Estimates, from a fitted model

# ML-estimated C11 [GPa]; ML-estimated highest phonon frequency [cm^-1]
Tb₁.₈₄Gd₀.₁₆Ti₂O₇ | 340, 780
Hf0.9Bi0.1O1.909 (Fm-3m) | 350, 760
FeSiSbO₆ | 310, 900
Ag₃In₇Se₁₂ | 51, 220
Na₂CrSi₃O₁₀ | 110, 1200
tetragonal TaFePt₅ (P4/mmm) | 350, 210
Na₃As₂F₁₃ | 31, 750
Sm₂S₁₇ | 36, 500
Rb₂BiAgBr₆ | 40, 180
Nb6.39Fe6.61 | 290, 290
Mg₀.₉₅Au₀.₀₅ | 64, 270
trigonal Fe₀.₉₈₂Mn₀.₀₁₈O₂H₂ (P3̄m1) | 100, 3600
rhombohedral magnesium hexafluorozirconate (R3̄) | 130, 650
KCsZnSc₂F₁₀ | 110, 600
LiEuF₄ | 120, 480
GaN0.9O0.1 | 320, 740
strontium nitride | 100, 430
Re₀.₇₅Ru₀.₂₅ | 593, 170
Hg₃B₂S₆ | 53, 900
Mn0.5Fe0.5 | 190, 260
Ca2.99Cd0.01Fe1.97Al0.03Si3O12 | 290, 960
Cu0.93Au0.07 (Fm-3m) | 180, 250
I₂F₆ | 22, 600
CsYF₄ | 78, 440
LuCo₂B₂C | 320, 1100
Tm₃Ti₅Co₃SiC₆ | 320, 700
YLi₅In₃SF₁₅ | 90, 640
Cs3RbCu2O4 | 56, 630
LaO₀.₀₉₄N₀.₈₄₆ | 180, 360
Mg₀.₉Sc₀.₁ | 74, 300
Ho₃Co₂₉Pb₄B₁₀ | 270, 560
B2Os0.06Ru0.94N2 | 430, 1300